Output of a DFT surrogate for materials that may not exist (not simulated directly)

| Crystal | Space group | Case | Method | Remark | Result |
|---|---|---|---|---|---|
| barium oxide | P63/mmc | phosphorus interstitial | an ML model of the study of a defect (r²SCAN, against HSE06's band edges) | further charges may be stable | E_f(defect) at EF = (EV + EC)/2 for the most favorable chemical potentials 2.98 eV |
| Ag2HgGeSe4 | Pc | Ag on Hg's site, in the growth that favours it most | ML-r²SCAN with HSE06 band edges | further charges may be stable | formation energy with the Fermi level at midgap 0.25 eV |
| Fe2CsSe3 | Cmcm | antisite iron on the selenium sublattice, in the growth that favours it most | ML-r²SCAN with HSE06 band edges | further charges may be stable | formation energy with the Fermi level at midgap 2.43 eV |
| CrEr3S6 | Pnnm | sulfur vacancy, in the growth that favours it most | ML-r²SCAN with HSE06 band edges | further charges may be stable | formation energy with the Fermi level at midgap 0.65 eV |
| AlMg2BSe4 | I-4 | antisite magnesium on the aluminum sublattice, in the growth that favours it most | ML-r²SCAN with HSE06 band edges | further charges may be stable | formation energy with the Fermi level at midgap 0.20 eV |
| hafnium nickel tin | F-43m | hydrogen interstitial, in the growth that favours it most | ML-r²SCAN with HSE06 band edges | further charges may be stable | formation energy with the Fermi level at midgap 1.04 eV |
| antimony telluride | R-3m | tin dopant on an antimony site, in the growth that favours it most | ML-r²SCAN+rVV10 with HSE06 band edges | further charges may be stable | formation energy with the Fermi level at midgap -0.23 eV |
| Sr2Zr7O16 | R-3 | N on O's site, in the growth that favours it most | ML-r²SCAN with HSE06 band edges | further charges may be stable | formation energy with the Fermi level at midgap 1.26 eV |
| Zr2Mg7Hf7P2O30 | Cm | carbon interstitial | an ML model of the study of a defect (r²SCAN, against HSE06's band edges) | further charges may be stable | E_f(defect) at EF = (EV + EC)/2 for the most favorable chemical potentials 3.90 eV |
| Bi20In9La3O48 | P-1 | antisite lanthanum on the bismuth sublattice, in the growth that favours it most | ML-r²SCAN with HSE06 band edges | further charges may be stable | formation energy with the Fermi level at midgap 0.12 eV |
| ZnLa2BaS5 | I4/mcm | nitrogen dopant on a sulfur site, in the growth that favours it most | ML-r²SCAN with HSE06 band edges | further charges may be stable | formation energy with the Fermi level at midgap 2.26 eV |
| antimony selenide | R-3m | hydrogen interstitial | an ML model of the study of a defect (r²SCAN+rVV10, against HSE06's band edges) | further charges may be stable | E_f(defect) at EF = (EV + EC)/2 for the most favorable chemical potentials 1.36 eV |
| SbPSe4 | P-421m | interstitial phosphorus, in the growth that favours it most | ML-r²SCAN+rVV10 with HSE06 band edges | further charges may be stable | formation energy with the Fermi level at midgap 1.29 eV |
| Mg16TeSe8S7 | I-42m | carbon dopant on a sulfur site, in the growth that favours it most | ML-r²SCAN with HSE06 band edges | further charges may be stable | formation energy with the Fermi level at midgap 3.48 eV |
| Cu2ZnO2 | I41/amd | interstitial zinc, in the growth that favours it most | ML-r²SCAN with HSE06 band edges | further charges may be stable | formation energy with the Fermi level at midgap 2.63 eV |
| Hf7TiO16 | P1 | interstitial H | an ML model of the study of a defect (r²SCAN, against HSE06's band edges) | further charges may be stable | E_f(defect) at EF = (EV + EC)/2 for the most favorable chemical potentials 0.35 eV |
| wolframite indium niobate | - | vanadium dopant on a niobium site, in the growth that favours it most | ML-r²SCAN with HSE06 band edges | further charges may be stable | formation energy with the Fermi level at midgap 0.12 eV |
| Cd5SeS4 | R3m | fluorine dopant on a selenium site, in the growth that favours it most | ML-r²SCAN+rVV10 with HSE06 band edges | further charges may be stable | formation energy with the Fermi level at midgap 0.47 eV |
| cadmium sulfide | P63mc | phosphorus dopant on a sulfur site, in the growth that favours it most | ML-r²SCAN+rVV10 with HSE06 band edges | further charges may be stable | formation energy with the Fermi level at midgap 1.16 eV |
| gallium(II) sulfide | P-6m2 | oxygen dopant on a sulfur site, in the growth that favours it most | ML-r²SCAN+rVV10 with HSE06 band edges | further charges may be stable | formation energy with the Fermi level at midgap 0.70 eV |
| TaCoBaO5 | C2/c | antisite tantalum on the cobalt sublattice, in the growth that favours it most | ML-r²SCAN with HSE06 band edges | further charges may be stable | formation energy with the Fermi level at midgap 0.13 eV |
| TaAg3Te4 | I-42m | chlorine interstitial | an ML model of the study of a defect (r²SCAN, against HSE06's band edges) | further charges may be stable | E_f(defect) at EF = (EV + EC)/2 for the most favorable chemical potentials 1.38 eV |
| Cd4Te3Se | Pmm2 | copper dopant on a cadmium site | an ML model of the study of a defect (r²SCAN+rVV10, against HSE06's band edges) | further charges may be stable | E_f(defect) at EF = (EV + EC)/2 for the most favorable chemical potentials 0.44 eV |
| Ga3InAs3P | Pmn21 | hydrogen interstitial | an ML model of the study of a defect (r²SCAN+rVV10, against HSE06's band edges) | further charges may be stable | E_f(defect) at EF = (EV + EC)/2 for the most favorable chemical potentials 2.01 eV |
| RhAs2 | P21/c | O on As's site, in the growth that favours it most | ML-r²SCAN with HSE06 band edges | further charges may be stable | formation energy with the Fermi level at midgap 1.67 eV |
| Zr2ON2 | C2/m | Ge on N's site | an ML model of the study of a defect (r²SCAN, against HSE06's band edges) | further charges may be stable | E_f(defect) at EF = (EV + EC)/2 for the most favorable chemical potentials 3.55 eV |
| HgTl2GeTe2Se2 | C2 | antisite selenium on the tellurium sublattice, in the growth that favours it most | ML-r²SCAN+rVV10 with HSE06 band edges | further charges may be stable | formation energy with the Fermi level at midgap -0.03 eV |
| Be2CdSe3 | Fdd2 | oxygen interstitial | an ML model of the study of a defect (r²SCAN, against HSE06's band edges, with one trapped carrier's self-interaction removed) | further charges may be stable | E_f(defect) at EF = (EV + EC)/2 for the most favorable chemical potentials 2.43 eV |
| Hf3O3N2 | Cm | chlorine dopant on an oxygen site, in the growth that favours it most | ML-r²SCAN with HSE06 band edges | further charges may be stable | formation energy with the Fermi level at midgap 1.00 eV |
| strontium molybdate | P-43m | hydrogen interstitial, in the growth that favours it most | ML-r²SCAN with HSE06 band edges | further charges may be stable | formation energy with the Fermi level at midgap 0.68 eV |
| Cd2GeSnP4 | I-4 | antisite germanium on the tin sublattice, in the growth that favours it most | ML-r²SCAN with HSE06 band edges | further charges may be stable | formation energy with the Fermi level at midgap 0.01 eV |
| Zn2TiO4 | Pnma | interstitial H | an ML model of the study of a defect (r²SCAN, against HSE06's band edges, with one trapped carrier's self-interaction removed) | further charges may be stable | E_f(defect) at EF = (EV + EC)/2 for the most favorable chemical potentials 0.31 eV |